Surrogate-model predictions for known or invented materials:

Task: estimate the ML-r²SCAN result for CeY₄NbPO₂ (R3).
Answer: solar absorptance at zero transmittance 50.5 %

Q: What does ML-r²SCAN give for intermetallic Th₄Hg₂Pd₆Rh₇ (C2/c)?
A: The solar absorptance at zero transmittance is 42.3 %.

Task: estimate the ML-r²SCAN result for intermetallic Ag₂ZrGa (Fm-3m).
Answer: solar absorptance at zero transmittance 48.4 %

Task: estimate the ML-r²SCAN result for Ba₃InGe (barium indium germanide) (Fmmm).
Answer: solar absorptance at zero transmittance 52.1 %

Q: What does ML-r2SCAN+rVV10 give for AuBiSe3 (Cmcm)?
A: The solar absorptance at zero transmittance is 52.7 %.

Task: estimate the ML-r²SCAN result for SrRuRhB2 (I-4m2).
Answer: solar absorptance at zero transmittance 60.4 %

Q: What does ML-r²SCAN give for intermetallic Zr₆VRh₅ (Cmmm)?
A: The solar absorptance at zero transmittance is 38.8 %.

Task: estimate the ML-r²SCAN result for Ti3Al2 (P4/mbm).
Answer: solar absorptance at zero transmittance 46.9 %